Estimates, from a fitted model

# ML-estimated atomic volume [Å³/atom]
Hf3Pb2SO13 is 13.32
Ca6Ta4CuO17 is 12.30
TmFeSn2 is 20.9
Li2AlFe is 14.83
AgH6N6S2O2 is 11.05
KMnI3O9 is 15.97
Ba2YAlS5 is 25.9
Eu5Ni2As5O (space group No. 63) is 22.6
Ca3H2O2F4 is 12.26
Ba3Sc3NbGe2O14 is 14.51
MnMgC7H7Cl2O is 12.52
NaCu(SO4)F is 11.84
Na2SiAs2 is 24.1
ScSi4C3 is 12.25
Sr2H2Fe2OS2 is 15.92
YbScO3 is 12.00
Sc2.75Ca0.25OsBr7 is 27.7
K4Na2SO6 is 16.30
Mn2MgIrO6 is 10.17
Cd17S15 is 25.1
Rb0.8K0.2MnO4 is 17.32
Ce3Co29Si4S10 (space group No. 129) is 12.98
Li3FeF6 is 10.23
EuCo2S is 16.58